Estimates, from a fitted model

compound | ML-estimated H_V [gigapascals]
Dy0.4Tb0.6As = 4.8
BaLuCuS3 = 3.0
Hf0.83Ti0.17Se2 = 1.7
Pt5.7Rh0.3 = 0.79
AlH2FO2 = 5.0
MgPt = 3.4
SiPt3 = 4.6
NaHgAlTe3 = 1.0
MnSi2Pd3 = 5.5
Mn2.66Cl5Bi0.06B1.94 = 1.9
Cd2Ag2SeS2 = 0.8
Pm-3m TaRh3C = 6.1
EuLaNiSe3 = 2.2
Pb2Sb2Se2O3 = 1.1
RbCa2SbPt3O11 = 8
Cs2NiPdO4 = 3.2
Tl2Ge(SbS3)2 = 0.59
Ta0.71V0.29C = 33
Cmc21 PF3 = 1.1
Ta3Si4 = 14
Ag9CeTe6 = 0.9
P-3m1 Cu0.0609Ti0.9541S2 = 1.8
Na1.99Cu0.01Mn0.78Fe0.22SnS4 = 1.6
HfTaTiVEr = 3.2